According to ML-r2SCAN+rVV10 shifted to the HSE06 gap, C4H5S3O5 [Cmc21] has a long-wavelength refractive index of 1.8.

According to ML-r2SCAN shifted to the HSE06 gap, NaMg4Sb3 [R-3m] has a long-wavelength refractive index of 3.1.

According to ML-r2SCAN+rVV10 shifted to the HSE06 gap, SnRbCsSe2 [No. 12] has a long-wavelength refractive index of 2.2.

According to ML-r2SCAN+rVV10 shifted to the HSE06 gap, HgSr2Te3 [No. 148] has a long-wavelength refractive index of 2.7.

At the ML-r2SCAN+rVV10 shifted to the HSE06 gap level, C4H9B4Sb [No. 2] shows a long-wavelength refractive index of 1.9.

According to ML-r2SCAN+rVV10 shifted to the HSE06 gap, Na4BeCdSn4S12 [P-421c] has a long-wavelength refractive index of 2.2.

According to ML-r2SCAN+rVV10 shifted to the HSE06 gap, C4H5MgN2O4As [No. 8] has a long-wavelength refractive index of 1.7.

At the ML-r2SCAN shifted to the HSE06 gap level, SrBaSi2F12 [No. 6] shows a long-wavelength refractive index of 1.43.

According to ML-r2SCAN+rVV10 shifted to the HSE06 gap, SnZn2SiP4 [No. 82] has a long-wavelength refractive index of 3.1.

At the ML-r2SCAN+U+rVV10 shifted to the HSE06 gap level, CoTa2F12 [P-1] shows a long-wavelength refractive index of 1.57.

According to ML-r2SCAN shifted to the HSE06 gap, SrZr(AsO4)2 [I-4m2] has a long-wavelength refractive index of 1.8.

According to ML-r2SCAN+rVV10 shifted to the HSE06 gap, Rb2GeP2 [Fmmm] has a long-wavelength refractive index of 2.4.

According to ML-r2SCAN+U shifted to the HSE06 gap, Mn3FeRh8O16 [Cm] has a long-wavelength refractive index of 2.6.

According to ML-r2SCAN shifted to the HSE06 gap, TaZn2N3 [No. 36] has a long-wavelength refractive index of 2.4.

According to ML-r2SCAN+U shifted to the HSE06 gap, TiCuO3 [No. 62] has a long-wavelength refractive index of 2.4.

At the ML-r2SCAN+rVV10 shifted to the HSE06 gap level, C10H14P8O2 [No. 2] shows a long-wavelength refractive index of 2.0.

According to ML-r2SCAN shifted to the HSE06 gap, Rb2ReBr6O18 [No. 148] has a long-wavelength refractive index of 1.9.

At the ML-r2SCAN+rVV10 shifted to the HSE06 gap level, Sn5H4O2S3 [P21/c] shows a long-wavelength refractive index of 2.6.

At the ML-r2SCAN+rVV10 shifted to the HSE06 gap level, Os10H8Cl2N2S2Si [P-1] shows a long-wavelength refractive index of 3.1.

At the ML-r2SCAN+U shifted to the HSE06 gap level, V6Fe4Pb3O24 [No. 2] shows a long-wavelength refractive index of 2.2.

At the ML-r2SCAN+rVV10 shifted to the HSE06 gap level, AgBaSCl [No. 166] shows a long-wavelength refractive index of 2.1.

According to ML-r2SCAN+rVV10 shifted to the HSE06 gap, Tl8Mn2Pu3Ac3S16 [No. 2] has a long-wavelength refractive index of 2.5.

At the ML-r2SCAN+U shifted to the HSE06 gap level, FeBi3Si4O14 [No. 166] shows a long-wavelength refractive index of 2.0.

At the ML-r2SCAN shifted to the HSE06 gap level, Cs2Sb3PO10 [No. 8] shows a long-wavelength refractive index of 1.8.

According to ML-r2SCAN shifted to the HSE06 gap, Li3AcCeH9 [R-3m] has a long-wavelength refractive index of 2.1.

At the ML-r2SCAN+U shifted to the HSE06 gap level, Mo2Fe2RbO10H3 [No. 12] shows a long-wavelength refractive index of 1.9.

At the ML-r2SCAN+rVV10 shifted to the HSE06 gap level, Ti3H8OBr2 [No. 18] shows a long-wavelength refractive index of 2.4.

According to ML-r2SCAN shifted to the HSE06 gap + spin-orbit coupling, NpCsRb2O5 [No. 71] has a long-wavelength refractive index of 1.9.

According to ML-r2SCAN shifted to the HSE06 gap, NbBiO4 [No. 109] has a long-wavelength refractive index of 2.4.

According to ML-r2SCAN shifted to the HSE06 gap, Ga9Sc6Y9CO38 [No. 15] has a long-wavelength refractive index of 1.9.

According to ML-r2SCAN shifted to the HSE06 gap + spin-orbit coupling, ScMoSbO6 [Pna21] has a long-wavelength refractive index of 2.3.

At the ML-r2SCAN shifted to the HSE06 gap level, AlMoO4F [P21/c] shows a long-wavelength refractive index of 1.9.